Estimates, from a fitted model

For each compound: ML-estimated highest Γ-point phonon frequency [cm⁻¹]; ML-estimated bulk modulus [GPa]; ML-estimated Debye temperature [K]; ML-estimated energy of formation [eV/atom]; ML-estimated volume per atom [Å³]
Tl₃SbO₃ is 567, 23.9, 136, -0.96, 21.2
CdLi₂Br₄ is 258, 22.7, 175, -1.51, 25.6
TiGeO₄ is 859, 215, 675, -2.60, 10.06
LuSi₃ is 386, 100, 405, -0.38, 16.70
GaMnPr is 229, 57, 235, -0.45, 21.9
MnAsSe3 is 292, 32.6, 195, -0.42, 23.8
Rb₄P₂Hg is 339, 17.7, 144, -0.47, 39.1
NbHoY₂S₇ is 413, 76, 320, -1.93, 20.6
TcNa₂Br₆ is 260, 15.9, 143, -1.14, 29.6
CdH₂S₂ is 2685, 18.7, 203, -0.39, 18.09
NaBrF₆ is 598, 15.7, 234, -1.42, 14.64
Br₂CoO₆ is 926, 23.9, 246, -0.27, 14.70
FeCdLi₃O₄ is 693, 88, 467, -1.86, 10.83
Dy2Ti4SO14 [P-1] is 1066, 121, 450, -3.15, 12.30
CrIrO₂ is 689, 235, 427, -1.41, 10.72
In0.79Ga0.21As is 241, 61, 256, -0.30, 26.7